Estimates, from a fitted model

# ML-estimated band gap [eV]; ML-estimated formation enthalpy [eV/atom]
SmVSe4 | 0.80 -1.2
Cs0.73K0.27AsSe2 | 1.84 -0.70
Ag2Bi2S2.97Se0.03Cl2 | 1.46 -0.52
La2Mn0.3Co0.7ZnO6 | 1.29 -2.7
Sn0.92Ge0.08S | 1.16 -0.49
Li0.07Ag0.93GaSe2 | 1.83 -0.54
Sr3GeSb2S8 | 1.90 -1.2
EuTe0.98Se0.02 | 2.13 -2.0